Surrogate-model predictions

Crystal, Symmetry, System, Method, Complex binding energy (isolated defects minus complex) for Fermi energy at the conduction band edge [eV]
3C-SiC, F-43m, In–vacancy complex (In_C–V_Si), estimated HSE06, 3.67